ML estimates for materials that may not exist (not first-principles results).

Calculations on the KNbO3/KxAg1−xSbO3 (x = 0.5) heterojunction, coherently strained to (001)-oriented PbSnO3 with an ML model of a dielectric-dependent hybrid + SOC (remark: this method failed a lab check) yield a valence band lineup (KNbO3 measured from K0.5Ag0.5SbO3) of -0.24 eV.
Calculations on β-Al0.75Ga1.25O3/β-Al0.5In0.5GaO3 on β-Al0.5In0.5GaO3(001) with an ML model of a dielectric-dependent hybrid + SOC (remark: this method failed a lab check) yield a valence band lineup (β-Al0.75Ga1.25O3 measured from β-Al0.5In0.5GaO3) of -0.17 eV.
With an ML model of a dielectric-dependent hybrid + SOC, we obtain for SrHf0.75Ti0.25O3/Ba0.5Sr0.5ZrO3 on BaSnO3(001) (remark: this method failed a lab check) a valence band lineup (SrHf0.75Ti0.25O3 measured from Ba0.5Sr0.5ZrO3) of 0.22 eV.
With an ML model of a dielectric-dependent hybrid + SOC, we obtain for the CaSnxTi1−xO3 (x = 0.5)/LaScO3 heterojunction, coherently strained to (001)-oriented PrScO3 (remark: this method failed a lab check) a valence band lineup (CaSn0.5Ti0.5O3 measured from LaScO3) of -0.33 eV.